Estimates, from a fitted model

Columns: ML-estimated thermal conductivity [W/(m K)]; ML-estimated heat of formation [eV/atom]; ML-estimated shear modulus G [GPa]
Y0.81Lu0.19MnO3 | 2.79 -3.0 77
Be₀.₀₂TeCd₀.₉₈ | 3.26 -0.49 14.5
Cu3NbS3.75Se0.25 | 3.34 -0.71 25.7
Cu₃NbS₃.₉₃Se₀.₀₇ | 3.82 -0.71 25.3
CuH₄SO₆ | 2.38 -1.2 19.7
PbIn₂BaSe₆ | 0.440 -0.9 17.4
Nd₀.₀₂Y₀.₉₈VO₄ | 9.3 -3.2 52
rhombohedral ordered Ba₀.₅Ca₁.₅VHO₅ (R-3m) | 2.01 -2.8 34.8
CdSiHgSe4 | 0.77 -0.52 18.0
Mg2CdTe3 | 2.01 -0.9 12.6
ZrRuSb | 9.3 -0.72 60
Al2GeSe | 11.4 -0.47 31.3
ZnSiSb2 | 12.8 -0.06 33.2
P₀.₈₅As₀.₁₅PdS | 3.34 -0.47 32.6
DyPdIn2 (Cmcm) | 18.9 -0.74 37.6
Ni₆MgGd₁₂ | 4.32 -0.26 20.8
ordered Mg₄MnSn₁.₅Ge₁.₅ | 2.59 -0.25 34.6
Mg₃LaAs₃ | 3.24 -1.0 36.3
GdAlS₃ | 1.29 -1.8 36.0
K0.95Li0.05GdW2O8 | 3.00 -2.7 36.9
Lu2Zr2O7 | 1.83 -3.8 94
K₉Sb₇Te₁₅ | 0.72 -0.60 12.5
MgBa₂As₂ | 1.05 -1.2 20.9
ordered AgS₀.₅Te₁.₅ | 0.75 -0.07 10.2
Zn(ClO3)2 | 1.63 -0.42 13.0
KDy(WS4)2 | 1.49 -1.0 12.8
ordered MgGeAs₁.₅P₀.₅ | 5.7 -0.36 28.2
rhombohedral Ca₁.₀₀₄Mg₀.₉₈₂Fe₀.₀₀₉₃Sn₀.₀₀₁₆Mn₀.₀₀₃C₂O₆ (R-3) | 5.6 -2.4 46.9
trigonal Dy₂Cs₃F₆Cl₃ (P-3m1) | 1.09 -3.4 14.5
LiY₀.₉₉Er₀.₀₁F₄ | 5.6 -4.1 35.4
CeCa₂SbO₆ | 2.70 -3.0 65
NaGaSi3S8 | 1.29 -1.0 14.5